Machine-learning estimates, not calculations

When a single Zr atom replacing Y adjacent to As occupying one O site in bixbyite Y2O3 is calculated with ML-HSE06 (remark: shallow levels aren't counted), the transition level above valence band (-1/-2) is 5.44 eV.
When S on O's site next to Te on O's site in HfO2 (Pca21) is calculated with ML-HSE06 (remark: shallow levels aren't counted), the transition level above valence band (+2/0) is 2.42 eV.
We ran ML-estimated HSE06 on one Sn atom in place of a host Al atom in the first coordination shell of the C-on-N substitution in wurtzite AlN (remark: shallow levels aren't counted) and found that its transition level above valence band (+4/+1) is 0.05 eV.
We ran ML-estimated HSE06 on the N_O-Se_O pair in α-Al2O3 (remark: shallow levels aren't counted) and found that its energy of the 0/-1 transition above the valence band top is 3.34 eV.
We ran surrogate HSE06 on a complex of a bromine atom occupying a phosphorus site and a silicon atom occupying a gallium site in zinc-blende GaP (F-43m) (remark: shallow levels aren't counted) and found that its ε(+1/-1) above the valence band maximum is 2.11 eV.
When the nearest-neighbour pair of the Si-on-Zr substitution and a single Ba atom replacing Zr in m-ZrO2 is calculated with ML-predicted HSE06 (remark: shallow levels aren't counted), the thermodynamic charge transition level (+1/0) from the valence band is 0.6 eV.
We ran ML-estimated HSE06 on S substituting for O in the first coordination shell of the Ta-on-La substitution in A-type La2O3 (remark: shallow levels aren't counted) and found that its +4/+2 level relative to the VBM is 1.84 eV.
We ran surrogate HSE06 on a nearest-neighbor pair of substitutional Te on the C sublattice and B substituting for C in C (Fd-3m) (remark: shallow levels aren't counted) and found that its thermodynamic charge transition level (0/-1) from the valence band is 4.54 eV.
We ran ML-estimated HSE06 on Si at an O site next to a F atom at an interstitial site in β-Ga2O3 (remark: shallow levels aren't counted) and found that its transition level above valence band (+1/-1) is 2.91 eV.
We ran ML-predicted HSE06 on substitutional titanium on the germanium sublattice next to tungsten replacing a germanium atom in rutile GeO2 (P42/mnm) (remark: shallow levels aren't counted) and found that its ε(+1/0) − E_V is 3.29 eV.
We ran ML-estimated HSE06 on the F_O substitutional defect and Ta occupying one Si site side by side in Si2N2O (Cmc21) (remark: shallow levels aren't counted) and found that its ε(+2/0) above the valence band maximum is 2.58 eV.
When the C_Ge-Te_Ge pair in diamond-cubic Ge (Fd-3m) is calculated with ML-estimated HSE06 (remark: shallow levels aren't counted), the +1/0 ionization level above the VBM is 0.5 eV.
We ran estimated HSE06 on a complex of the Cl-on-C substitution and F occupying one Si site at nearest-neighbour separation in 4H-SiC (remark: shallow levels aren't counted) and found that its transition level for +4/+3 relative to the VBM is 0.2 eV.
We ran ML-estimated HSE06 on a nearest-neighbor pair of a H atom at an interstitial site and a vacant O site in quartz (SiO2) (P3221) (remark: shallow levels aren't counted) and found that its 0/-1 ionization level above the VBM is 5.58 eV.
When one P atom in place of a host O atom next to an extra H atom between lattice sites in rutile TiO2 (P42/mnm) is calculated with surrogate HSE06 (remark: shallow levels aren't counted), the +6/0 thermodynamic level (from VBM) is 2.04 eV.
We ran ML-estimated HSE06 on Lu in place of one Ga atom paired with O substituting for Sb in cubic GaSb (remark: shallow levels aren't counted) and found that its location of ε(+1/0) above the valence band edge is 0.32 eV.